Surrogate-model predictions

{"compound": "zircon, ZrSiO4", "system": "complex of iron on the zirconium site and indium on the zirconium site", "method": "ML-predicted HSE06", "defect-pair binding energy for Fe_Zr(-1) + In_Zr(-1) → Fe_Zr–In_Zr(-2) [eV]": -0.27}
{"compound": "InGaZnO4", "space_group": "P2/m", "system": "nearest-neighbor pair of a H_i interstitial and As substituting for Ga, an ordered alloy", "method": "estimated HSE06", "fixed-charge binding energy for As_Ga(+2) + H_i(+1) → As_Ga–H_i(+3) [eV]": -0.61}
{"compound": "monoclinic HfO2", "space_group": "P21/c", "system": "B occupying one Hf site directly beside Nb substituting for Hf", "method": "ML-predicted HSE06", "fixed-charge binding energy (q = -2) [eV]": 0.09}
{"compound": "α-Al2O3", "space_group": "R-3c", "system": "Be_Al-Cu_i pair", "method": "ML-estimated HSE06", "remark": "shallow levels aren't counted", "+2/+1 transition level relative to the CBM (downward) [eV]": 6.93}
{"compound": "zinc-blende ZnS", "system": "Cl-on-S substitution and the Mg_Zn substitutional defect on neighbouring sites", "method": "ML-estimated HSE06", "binding energy (positive if they attract) (between neutral defects) [eV]": 0.2}
{"compound": "monoclinic ZrO2", "system": "S_O-C_i pair", "method": "ML-predicted HSE06", "remark": "shallow levels aren't counted", "E(+8/+6) − E_VBM [eV]": 0.66}
{"compound": "TiO2", "space_group": "I41/amd", "system": "Hf migration by the interstitial mechanism, anatase, charge +2", "method": "ML-predicted r2SCAN", "activation energy for migration [eV]": 1.66}
{"compound": "h-BN", "system": "Zn on B's site next to interstitial Na", "method": "ML-estimated HSE06", "binding energy associated with Zn_B(0) + Na_i(+1) → Zn_B–Na_i(+1) [eV]": 0.84}
{"compound": "germanium", "system": "Sb on Ge's site next to interstitial Co", "method": "ML-predicted HSE06", "remark": "shallow levels aren't counted", "energy of the +2/0 transition above the valence band top [eV]": 0.65}
{"compound": "zinc-blende AlAs", "system": "F_i-Ni_i pair", "method": "ML-predicted HSE06", "binding energy in the neutral charge state [eV]": 0.98}
{"compound": "c-In2O3", "system": "one Cu atom in place of a host In atom and Al occupying one In site side by side", "method": "ML-estimated HSE06", "binding energy with the Fermi level at the host's own trapped hole's level [eV]": 0.03}
{"compound": "wurtzite ZnO", "space_group": "P63mc", "system": "nearest-neighbor pair of niobium substituting for zinc and a nitrogen atom occupying an oxygen site", "method": "ML-estimated HSE06", "remark": "shallow levels aren't counted", "CBM-referenced depth of ε(+2/+1) [eV]": 0.4}
{"compound": "HfZrO4", "space_group": "Pc", "system": "Hf vacancy in the first coordination shell of As occupying one Hf site, an ordered alloy", "method": "ML-estimated HSE06", "remark": "shallow levels aren't counted", "transition level above valence band (0/-3) [eV]": 1.71}
{"compound": "α-quartz SiO2", "space_group": "P3221", "system": "F in place of one O atom paired with an O atom occupying a Si site", "method": "ML-predicted HSE06", "binding energy at E_F = mid-gap [eV]": 3.51}
{"compound": "CaF2", "space_group": "Fm-3m", "system": "interstitial Ta atom in charge state +1, fluorite-type", "method": "ML-HSE06", "long-range migration barrier [eV]": 1.76}
{"compound": "β-SiC", "system": "P on Si's site next to Te on Si's site", "method": "ML-estimated HSE06", "remark": "shallow levels aren't counted", "charge transition level (+2/+1) below the conduction band minimum [eV]": 0.27}